Estimated by a model fitted to DFT

Task: estimate the estimated r2SCAN+rVV10 result for hexagonal ZnS (10-10) [4H polytype] covered by hexagonal Li3As (0001).
Answer: work of separation (WoS) 0.71 J m⁻²

Task: estimate the estimated r2SCAN+rVV10 result for hexagonal Na3P (10-10) covered by TiSi2 (010) (Cmcm) (remark: this method failed a lab check: work of separation).
Answer: work of separation (WoS) 0.88 J m⁻²

Task: estimate the estimated r2SCAN+rVV10 result for Pd (111) deposited on BeO (11−20) (wurtzite type) (remark: this method failed a lab check: a work of adhesion's change between two substrates).
Answer: interfacial cleavage energy 0.95 J m⁻²

Q: What does estimated r2SCAN+rVV10 give for P4/mmm MnIr(110) on Pm-3m PbTiO3(110) (remark: this method failed a lab check: work of separation)?
A: The work of separation (WoS) is 1.96 J m⁻².

Task: estimate the estimated r2SCAN+rVV10 result for Al3Sc (111) deposited on MgF2 (101) (rutile type) (remark: this method failed a lab check: a work of adhesion's change between two substrates).
Answer: interfacial cleavage energy 0.78 J m⁻²

Q: What does estimated r2SCAN+rVV10 give for trigonal TiS2 (0001) covered by antifluorite Na2Te (111)?
A: The work of separation (WoS) is 0.38 J m⁻².

Q: What does estimated r2SCAN+rVV10 give for Fd-3m ZnCr2O4(100) on I4/mmm Bi2O2Te(103)?
A: The work of separation (WoS) is 1.46 J m⁻².

Task: estimate the estimated r2SCAN+rVV10 result for orthorhombic AgCu2PS4 (010) covered by hexagonal Ti5Si3 (0001) (remark: this method failed a lab check: work of separation).
Answer: work of separation (WoS) 2.74 J m⁻²